Estimates only: a machine-learned model predicted what each named method would give, and no value below is a calculation or measurement. Some random noise has been added.

As for Nb-terminated Nb2AlC (0001) covered first with 1.20 ML of chlorine and then with Sn (100) (remark: not checked against measurements), the impurity-modified work of separation with surrogate r2SCAN comes out at about 0.5 J/m².
The surrogate r2SCAN functional places the relaxed adhesion energy (work per area to split the interface, minimized over which surface keeps the impurity) for an overlayer of Os (0001) on B-terminated NbB2 (0001) with nitrogen impurities at 6.9e14 cm⁻² at the buried interface (remark: not checked against measurements) at 1.8 J/m².
For a film of Ir (111) on RuO2 (101) with oxygen at a coverage of 0.87 ML at the interface (remark: not checked against measurements), surrogate r2SCAN gives the relaxed work of separation (impurity left on the energetically preferred surface) as 0.7 J/m².
The short answer is that the surrogate r2SCAN+rVV10 impurity-modified work of separation for a film of Bi (0001) on TaN-terminated tungsten carbide-type TaN (10-11) with sulfur at a dose of 3.0e14 cm^-2 at the interface (remark: this method has passed no lab check, and failed one on pairs that react) is 0.6 J/m².
For AgMg (110) deposited over 9.0 atoms/nm² of fluorine on TiSi-terminated Ti5Si3 (10-11) (remark: not checked against measurements), surrogate r2SCAN gives the relaxed work of separation (impurity left on the energetically preferred surface) as about 1.1 J/m².
